Machine-learning estimates, not calculations

{"formula": "wurtzite BeO", "sg": "P63mc", "case": "W on Be's site next to interstitial N", "xc": "ML-HSE", "association energy for W_Be²⁻ + N_i³⁻ ⇌ (W_Be–N_i)⁵⁻ (positive means attraction) [eV]": -0.1}
{"formula": "zinc-blende indium phosphide", "case": "complex of tungsten on the indium site and gallium on the phosphorus site", "xc": "surrogate HSE", "association energy for Ga_P⁰ + W_In⁺ ⇌ (Ga_P–W_In)⁺ (positive means attraction) [eV]": 1.91}
{"formula": "cubic yttrium oxide", "case": "complex of silicon on the yttrium site and cadmium on the yttrium site", "xc": "surrogate HSE", "association energy for neutral pair from neutral constituents (positive means attraction) [eV]": 4.68}
{"formula": "zinc-blende gallium arsenide", "sg": "F-43m", "case": "complex of a potassium interstitial and nitrogen on the arsenic site", "xc": "ML-predicted HSE", "association energy for Fermi level at the valence band maximum (positive means attraction) [eV]": -0.03}
{"formula": "monoclinic gallium oxide", "case": "complex of a cobalt interstitial and iron on the gallium site", "xc": "surrogate HSE", "association energy for Fe_Ga⁰ + Co_i²⁺ ⇌ (Fe_Ga–Co_i)²⁺ (positive means attraction) [eV]": 0.11}
{"formula": "monoclinic ZrO2", "sg": "P21/c", "case": "Cl on O's site next to Hf on Zr's site", "xc": "ML-predicted HSE", "association energy for Fermi level at the conduction band minimum (positive means attraction) [eV]": 0.16}
{"formula": "diamond-cubic Ge", "sg": "Fd-3m", "case": "Bi on Ge's site next to interstitial Li", "xc": "estimated HSE", "association energy for Bi_Ge⁺ + Li_i⁺ ⇌ (Bi_Ge–Li_i)²⁺ (positive means attraction) [eV]": -0.28}
{"formula": "4H-silicon carbide", "sg": "P6_3mc", "case": "complex of a nitrogen interstitial and boron on the carbon site", "xc": "ML-estimated HSE", "association energy for neutral pair from neutral constituents (positive means attraction) [eV]": 2.21}
{"formula": "wurtzite gallium nitride", "sg": "P6_3mc", "case": "complex of the nitrogen self-interstitial and a beryllium interstitial", "xc": "ML-HSE", "association energy for Be_i²⁺ + N_i⁻ ⇌ (Be_i–N_i)⁺ (positive means attraction) [eV]": 2.66}
{"formula": "α-tin monoxide", "case": "complex of sodium on the tin site and iron on the tin site", "xc": "ML-estimated HSE", "association energy for Fe_Sn⁺ + Na_Sn⁻ ⇌ (Fe_Sn–Na_Sn)⁰ (positive means attraction) [eV]": 0.38}
{"formula": "InGaZnO4", "sg": "P2/m", "case": "Ti on Ga's site next to interstitial O, an ordered alloy", "xc": "ML-predicted HSE", "association energy for Ti_Ga⁺ + O_i⁺ ⇌ (Ti_Ga–O_i)²⁺ (positive means attraction) [eV]": -0.42}
{"formula": "CuAu-type GaInAs2", "case": "complex of rhenium on the gallium site and lutetium on the gallium site, alloy with ordered site occupancy", "xc": "ML-estimated HSE", "association energy for Lu_Ga⁰ + Re_Ga⁺ ⇌ (Lu_Ga–Re_Ga)⁺ (positive means attraction) [eV]": 0.09}
{"formula": "sphalerite zinc selenide", "case": "complex of lanthanum on the zinc site and iodine on the selenium site", "xc": "ML-estimated HSE", "association energy for I_Se⁺ + La_Zn⁺ ⇌ (I_Se–La_Zn)²⁺ (positive means attraction) [eV]": -0.35}
{"formula": "h-boron nitride", "sg": "P6_3/mmc", "case": "complex of phosphorus on the nitrogen site and carbon on the boron site", "xc": "ML-predicted HSE", "association energy for C_B⁺ + P_N⁰ ⇌ (C_B–P_N)⁺ (positive means attraction) [eV]": 1.05}
{"formula": "cuprite (cuprous oxide)", "case": "complex of sodium on the copper site and iodine on the oxygen site", "xc": "ML-predicted HSE", "association energy for I_O⁻ + Na_Cu⁰ ⇌ (I_O–Na_Cu)⁻ (positive means attraction) [eV]": 0.21}
{"formula": "alpha-quartz SiO2", "sg": "P3221", "case": "Fe on Si's site next to a vacancy of O", "xc": "ML-predicted HSE", "association energy for Fe_Si⁻ + V_O⁰ ⇌ (Fe_Si–V_O)⁻ (positive means attraction) [eV]": 0.73}
{"formula": "monoclinic hafnium oxide", "case": "complex of a fluorine interstitial and niobium on the hafnium site", "xc": "estimated HSE", "association energy for Nb_Hf⁰ + F_i⁻ ⇌ (Nb_Hf–F_i)⁻ (positive means attraction) [eV]": 0.14}
{"formula": "bixbyite In2O3", "sg": "Ia-3", "case": "Ag on In's site next to interstitial F", "xc": "ML-estimated HSE", "association energy for Fermi level in the middle of the gap (positive means attraction) [eV]": 0.48}
{"formula": "β-silicon nitride", "case": "complex of a chromium interstitial and boron on the silicon site", "xc": "ML-estimated HSE", "association energy for B_Si⁻ + Cr_i⁰ ⇌ (B_Si–Cr_i)⁻ (positive means attraction) [eV]": 0.64}
{"formula": "wurtzite aluminum nitride", "case": "complex of a nitrogen-on-aluminum antisite and beryllium on the aluminum site", "xc": "ML-predicted HSE", "association energy for neutral pair from neutral constituents (positive means attraction) [eV]": 2.25}
{"formula": "zircon (ZrSiO4)", "case": "complex of magnesium on the zirconium site and carbon on the oxygen site", "xc": "ML-HSE", "association energy for Fermi level in the middle of the gap (positive means attraction) [eV]": 1.47}
{"formula": "HZO (HfZrO4)", "sg": "Pc", "case": "complex of the oxygen self-interstitial and scandium on the hafnium site, alloy with ordered site occupancy", "xc": "estimated HSE", "association energy for Fermi level at the conduction band minimum (positive means attraction) [eV]": -0.04}
{"formula": "HfSiO4", "sg": "I41/amd", "case": "interstitial Fe next to interstitial vanadium (V, which isn't a vacancy)", "xc": "surrogate HSE", "association energy for Fe_i²⁺ + vanadium_i³⁺ ⇌ (Fe_i–vanadium_i)⁵⁺ (positive means attraction) [eV]": -1.68}
{"formula": "zinc-blende GaP", "sg": "F-43m", "case": "Cl on P's site next to Mn on Ga's site", "xc": "ML-predicted HSE", "association energy for Cl_P⁺ + Mn_Ga⁻ ⇌ (Cl_P–Mn_Ga)⁰ (positive means attraction) [eV]": 1.51}